Neural-network predictions for possibly hypothetical materials:

| Crystal | Functional | Remark | Young's modulus [GPa] |
|---|---|---|---|
| amorphous Lu oxynitride with 50% N | ML-r²SCAN+rVV10 | a learned potential made the glass | 118 |
| amorphous In65Cu35 oxide | ML-r²SCAN+rVV10 | a learned potential made the glass | 100 |
| amorphous (ZnO)₀.₅(SnO₂)₀.₃₅(MgO)₀.₁₅ | ML-r²SCAN+rVV10 | a learned potential made the glass | 115 |
| amorphous La₂₅Te₅₃S₂₂ | ML-r²SCAN+rVV10 | a learned potential made the glass | 32 |